formula  symmetry  functional  result
BaLa5GaSi5O20  P21/c  ML-HSE06 hybrid DFT  clamped-ion dielectric permittivity ε(∞) 3.2
triclinic ordered CdGe0.5Si0.5AsP  P1  ML-r2SCAN meta-GGA  clamped-ion dielectric permittivity ε(∞) 11
monoclinic In3SbTe3  Cm  ML-r2SCAN meta-GGA  electronic contribution to the dielectric constant from r2SCAN 11
MgV2O4  I41/a  ML-HSE06 hybrid DFT  clamped-ion dielectric permittivity ε(∞) 4.2
monoclinic Li6Cr2S9  Cm  ML-r2SCAN meta-GGA  clamped-ion dielectric permittivity ε(∞) 6.1
monoclinic YSiGeOF7  P2_1/c  ML-r2SCAN meta-GGA  electronic contribution to the dielectric constant from r2SCAN 2.4
Tl2CaMnCl6  R-3  ML-HSE06 hybrid DFT  clamped-ion dielectric permittivity ε(∞) 3.4
hexagonal La3AlCrS7  P6_3  ML-r2SCAN meta-GGA  clamped-ion dielectric permittivity ε(∞) 6.7
cubic Sr2InSbO6  Fm-3m  ML-r2SCANh  clamped-ion dielectric permittivity ε(∞) 3.7
orthorhombic Mg3Ti4Ni3O14  Imm2  ML-r2SCAN meta-GGA  clamped-ion dielectric permittivity ε(∞) 4.8
Na2NiTiO4  C2/c  ML-HSE06, on the structure from r2SCAN+U  clamped-ion dielectric permittivity ε(∞) 3.9
tetragonal CsAlSe2  I4/mcm  ML-HSE06, on the structure from r2SCAN+rVV10  HSE06 electronic dielectric constant 4.1